{"compound": "ScCu on In2AsP(001)", "method": "ML-r²SCAN", "interface energy per unit area [J/m^2]": -1.19}
{"compound": "HfZrZn6Au8S2", "space_group": "C2/m", "method": "ML-r²SCAN", "plasma energy ħω_p [eV]": 3.97}
{"compound": "VSb2/β-Ga2O3 (100) metal-semiconductor junction", "method": "ML-r2SCAN with HSE06 band edges", "remark": "this method failed a lab check", "Schottky barrier to the conduction band [eV]": 0.96}
{"compound": "Bi2Te2S (0001) (R-3m)/NiTiO3 (10-14) (R-3), fit 2", "method": "ML-r2SCAN+rVV10", "remark": "this method failed a lab check", "interfacial work of separation [J/m^2]": 0.34}
{"compound": "Be3In4Si3B2N12", "space_group": "Pc", "method": "ML-r²SCAN", "m_e* [m_e]": 0.36}
{"compound": "Li6TiAg2P4", "space_group": "Imm2, #44", "system": "(010) surface", "method": "ML-r2SCAN+rVV10", "γ_surf [J/m^2]": 0.71}
{"compound": "amorphous HfO2 covered by RhZr, with 2 interfacial O atoms per nm²", "method": "ML-r²SCAN", "remark": "a learned potential made the glass", "W_sep (unrelaxed) [J/m^2]": 3.63}
{"compound": "Sc5Si3/CdTe (001) metal-semiconductor junction", "method": "ML-r²SCAN", "interface energy per unit area [J/m^2]": -0.21}
{"compound": "glassy Si–Al–Hf–O (18.6 at.% Si, 15.1 at.% Al, 2.2 at.% Hf and 64.2 at.% O)", "method": "ML-r²SCAN", "remark": "a learned potential made the glass", "zero-frequency dielectric constant": 5.89}
{"compound": "glassy GaTeSe (atomic ratio Ga:Te:Se = 15:34:51)", "method": "ML-r2SCAN with HSE06's shift", "remark": "a learned potential made the glass; this method failed a lab check", "estimated E_Tauc [eV]": 0.81}
{"compound": "LaGaTiO5", "space_group": "C2/c", "method": "ML-r²SCAN", "formation energy per atom [eV/atom]": -3.12}
{"compound": "Ir5In", "space_group": "P-3m1", "method": "ML-r²SCAN", "modulus of rigidity [GPa]": 126}
{"compound": "Hf2Cu11Ge5", "space_group": "P4/nmm, #129", "method": "ML-r²SCAN", "bulk modulus B_0 [GPa]": 145}
{"compound": "junction between CdSe and AlSb, strained to InP (001)", "method": "ML-HSE06 + SOC", "remark": "this method failed a lab check", "valence band offset (first layer relative to the second layer) [eV]": -1.30}
{"compound": "LaY3Cr4S12", "space_group": "I4_1/amd, #141", "method": "ML-r2SCAN+U", "formation energy per atom [eV/atom]": -1.69}
{"compound": "Al3Zn2Ga10Cu", "space_group": "P-1", "method": "ML-r²SCAN", "modulus of rigidity [GPa]": 21.9}